Surrogate-model predictions

| Formula | Method | Remark | Work of separation per unit area [J m⁻²] |
|---|---|---|---|
| film of PtGe<sub>2</sub> (110) (Pnnm) on WC (10-10) (P-6m2) | ML-predicted r2SCAN+rVV10 | - | 2.41 |
| film of ZrSi<sub>2</sub> (001) (Cmcm) on TiO<sub>2</sub> (100) (P4<sub>2</sub>/mnm) | ML-predicted r2SCAN+rVV10 | this method failed a lab check: work of separation | 1.28 |
| film of MnPt (001) (P4/mmm) on PbTiO<sub>3</sub> (100) (P4mm) | ML-predicted r2SCAN+rVV10 | this method failed a lab check: work of separation | 2.29 |
| film of Zr<sub>3</sub>Si (110) (P4<sub>2</sub>/n) on GaN (11-20) (P6<sub>3</sub>mc) | ML-predicted r2SCAN+rVV10 | this method failed a lab check: work of separation | 3.51 |
| film of TiO<sub>2</sub> (110) (P4<sub>2</sub>/mnm) on AgInSe<sub>2</sub> (101) (I-42d) | ML-predicted r2SCAN+rVV10 | - | 0.59 |
| film of TiTc (100) (Pm-3m) on TbHg (111) (Pm-3m) | ML-predicted r2SCAN+rVV10 | - | 3.44 |
| R-3m Y2C(10-14) on I4/mmm La2O2Te(102) | ML-predicted r2SCAN+rVV10 | this method failed a lab check: work of separation | 1.06 |
| film of Sb (0001) (R-3m) on Pd<sub>2</sub>B (101) (Pnnm) | ML-predicted r2SCAN+rVV10 | - | 1.26 |
| film of LiTl (110) (Pm-3m) on SrZnO<sub>2</sub> (001) (Pnma) | ML-predicted r2SCAN+rVV10 | this method failed a lab check: work of separation | 1.34 |
| film of Au (111) (Fm-3m) on Nb<sub>3</sub>Si (100) (P4<sub>2</sub>/n) | ML-predicted r2SCAN+rVV10 | - | 3.45 |
| P63/mmc Cd(0001) on Fd-3m ZrW2(100) | ML-predicted r2SCAN+rVV10 | - | 2.98 |
| film of ScAuSn (100) (F-43m) on RuAs<sub>2</sub> (101) (Pnnm) | ML-predicted r2SCAN+rVV10 | - | 2.29 |